Machine-learning estimates, not calculations

ML-estimated HSE06 hybrid DFT run on quartz (SiO2) (P3221, #154), silicon-site aluminum complexed with silicon-site strontium finished: binding energy for neutral pair from neutral constituents (energy released on pairing) = 1.96 eV
ML-predicted HSE06 hybrid DFT run on zinc-blende SiGe, germanium-site vacancy complexed with a copper interstitial, an ordered alloy finished: binding energy for (V_Ge–Cu_i)′′ from V_Ge′′′ + Cu_i^{•} (energy released on pairing) = 2.32 eV
estimated HSE06 hybrid DFT run on ZnSe, zinc-site silicon complexed with zinc-site zirconium finished: binding energy for neutral pair from neutral constituents (energy released on pairing) = 0.44 eV
surrogate HSE06 hybrid DFT run on Cu2O (Pn-3m), Y migration by the interstitial mechanism, cuprite, charge +3 finished: migration barrier = 0.94 eV
ML-predicted HSE06 hybrid DFT run on monoclinic ZrO2, oxygen-site silicon complexed with a nitrogen interstitial finished: binding energy for (Si_O–N_i)′′′ from Si_O′′ + N_i′ (energy released on pairing) = 0.35 eV
ML-estimated HSE06 hybrid DFT run on zinc-blende GaAs (F-43m), Hf on Ga's site next to O on As's site finished: binding energy for neutral pair from neutral constituents (energy released on pairing) = 1.63 eV
estimated HSE06 hybrid DFT run on ZnTe, tantalum–vacancy pair moving on the zinc sublattice, q=-2 finished: migration barrier = 1.57 eV
ML-predicted HSE06 hybrid DFT run on sinoite (Si2N2O), silicon-site phosphorus complexed with a copper interstitial finished: binding energy for (P_Si–Cu_i)^{••} from P_Si^{•} + Cu_i^{•} (energy released on pairing) = -0.76 eV